Neural-network predictions (not simulated directly).

[ML-r2SCAN+rVV10] bilayer SnPO3F (remark: this method failed a lab check): work of separation = 0.31 J/m²
[ML-r2SCAN+rVV10] NaSi2P3 in C2/c, neutral Si vacancy, Si-rich: defect formation energy = 2.0 eV
[ML-r²SCAN] tetragonal Sc2Rh in I4/mmm, No. 139, (301) surface plane: work function = 3.6 eV
[ML-r2SCAN+U] trigonal CaHgNiF6 in P-31c, No. 163: hole mass = 11 m_e
[ML-r²SCAN] monoclinic KNaSO4 in C2/c, No. 15: static permittivity = 6.1
[ML-HSE06+D3] monoclinic La8OsCu2Pt in C2/m, No. 12: energy of formation = -0.3 eV/atom
[ML-HSE] monoclinic InAlTe3 in Cc, No. 9, Al vacancy (remark: further charges may be stable): transition level above valence band (0/-1) = 0.4 eV
[ML-r2SCAN+D3] amorphous Te-Ge-Ga-Si (39 at.% Ge, 9 at.% Ga and 9 at.% Si, balance Te) (remark: a learned potential made the glass): formation energy = 0.0 eV/atom
[ML-r2SCAN+rVV10] cubic V3Sb(100)/cubic Si(110), lattice match 2 (remark: this method failed a lab check): work of separation = 3.4 J/m²
[ML-r²SCAN] orthorhombic KRb12Na3Al12Ge4 in Cmcm, No. 63: mean electron mass = 0.6 m_e
[ML-r2SCAN+rVV10] tetragonal BaCdCa2As2O in I4mm, No. 107: energy of formation = -1.7 eV/atom
[ML-r²SCAN] orthorhombic KSb2VS4 in Ama2, No. 40, (100) surface plane, from the bulk band edges: ionization energy = 4.4 eV
[ML-r2SCAN+rVV10] orthorhombic Tb2PoS2 in Immm, No. 71, (011) surface plane (remark: 4f levels left out): ionization energy = 5.6 eV
[ML-HSE] Ag2CdGeS4 in Pmn21, Sb on Ge's site (remark: further charges may be stable): transition level above valence band (0/-1) = 1.4 eV
[ML-r2SCAN+rVV10 with HSE06 band edges] cubic CdF2(110) with a cubic CuCl(110) overlayer: valence offset (film less substrate) = 4.1 eV
[ML-r²SCAN] cubic HfAs2O7 in Pa-3, No. 205: electronic permittivity by r2SCAN = 2.9
[ML-r²SCAN] amorphous Co-Pt-Nb (29 at.% Pt and 24 at.% Nb, balance Co) (remark: a learned potential made the glass): density = 12.2 g/cm³
[ML-RPBE] trigonal Hf9Nb3C8N4 in P3_121, No. 152, (0001) surface plane: adsorption energy of N by RPBE = 0.0 eV
[ML-r²SCAN] tetragonal BaAg2PbS4 in I-42m, No. 121, neutral Ba vacancy, μ_Ba at the Ba-rich limit: defect formation energy = 5.9 eV
[ML-r2SCAN+rVV10] P-6m2 MoP(10-11) on P42/mnm SnO2(100) (remark: this method failed a lab check): work of separation = 2.0 J/m²
[an ML model of a dielectric-dependent hybrid with spin–orbit coupling] NaSbO3–LaAl0.75Y0.25O3 heterointerface on a (001) LaGaO3 substrate (remark: this method failed a lab check): hole barrier from the first layer into the second = -0.8 eV
[ML-r²SCAN] trigonal Zr2TiO6 in P-31m, No. 162: shear modulus = 107 GPa
[ML-r²SCAN] tetragonal Y5Cu2Sb in I4/mcm, No. 140: shear modulus = 24 GPa
[ML-r²SCAN] orthorhombic RhTiSi in Pnma, No. 62, (101) surface plane: surface energy = 2.2 J/m2